Surrogate-model predictions

crystal	space group	case	functional	remark	result
monoclinic hafnium dioxide	-	N diffusing interstitially, triply negative	estimated r2SCAN	-	migration barrier 2.28 eV
AlN (aluminium nitride)	-	Be–P defect pair (Be_Al–P_Al)	ML-predicted HSE06	-	binding energy of the complex (Fermi energy at the valence band edge, positive means attraction) 0.2 eV
α-quartz silicon dioxide	-	B–O defect pair (B_Si–O_i)	ML-HSE06	-	binding energy of the complex (neutral defects, positive means attraction) 1.99 eV
InGaZnO4	P2/m	Ag on Zn's site next to Al on In's site, an ordered alloy	ML-predicted HSE06	-	binding energy of the complex (Fermi energy at the conduction band edge, positive means attraction) 0.14 eV
bixbyite indium sesquioxide	-	Li–Li defect pair (Li_In–Li_In)	ML-predicted HSE06	shallow levels aren't counted	(3−/2−) defect level above the top of the valence band 2.05 eV
2H-tungsten disulphide	P6_3/mmc, no. 194	La–Ta defect pair (La_W–Ta_W)	surrogate HSE06	-	binding energy of the complex (La_W′′ + Ta_W′ ⇌ (La_W–Ta_W)′′′, positive means attraction) -0.92 eV
SiC	P63mc	Cr migration by the interstitial mechanism, 4H, charge +2	ML-HSE06	-	migration barrier 3.07 eV
hexagonal La2O3	P-3m1	N on O's site next to S on O's site	ML-HSE06	-	binding energy of the complex (N_O^• + S_O^•• ⇌ (N_O–S_O)^•••, positive means attraction) 1.62 eV
alpha-aluminium oxide	-	C–Li defect pair (C_O–Li_Al)	ML-predicted HSE06	-	binding energy of the complex (C_O′′ + Li_Al′′ ⇌ (C_O–Li_Al)′′′′, positive means attraction) -1.49 eV
monoclinic zirconium oxide	-	Ta diffusing interstitially, net charge 0	ML-predicted r2SCAN	-	migration barrier 2.52 eV
beta-gallia	C2/m, no. 12	F–I defect pair (F_O–I_O)	estimated HSE06	-	binding energy of the complex (neutral defects, positive means attraction) -0.14 eV
zircon-type ZrSiO4	-	vacancy–Co defect pair (V_O–Co_i)	surrogate HSE06	-	binding energy of the complex (V_O^× + Co_i^× ⇌ (V_O–Co_i)^×, positive means attraction) 1.38 eV
Si (elemental silicon)	-	Co–Li defect pair (Co_i–Li_i)	estimated HSE06	shallow levels aren't counted	(+/2+) defect level above the top of the valence band 0.68 eV
wurtzite ZnO	P63mc	Ga on Zn's site next to Hf on Zn's site	ML-estimated HSE06	-	binding energy of the complex (Ga_Zn^• + Hf_Zn^•• ⇌ (Ga_Zn–Hf_Zn)^•••, positive means attraction) -0.87 eV
zinc-blende InP	F-43m	Al on In's site next to interstitial N	ML-estimated HSE06	-	binding energy of the complex (Fermi energy at the valence band edge, positive means attraction) 0.44 eV
β-Si3N4	P63/m	Ag on Si's site next to Hf on Si's site	ML-predicted HSE06	shallow levels aren't counted	(−/0) defect level above the top of the valence band 0.89 eV
cubic Sc2O3	Ia-3	Ca on Sc's site next to interstitial Cu	ML-estimated HSE06	shallow levels aren't counted	(0/+) defect level above the top of the valence band 2.66 eV
BN	F-43m	Cu on B's site next to F on N's site	estimated HSE06	-	binding energy of the complex (Cu_B′′ + F_N^•• ⇌ (Cu_B–F_N)^×, positive means attraction) 4.63 eV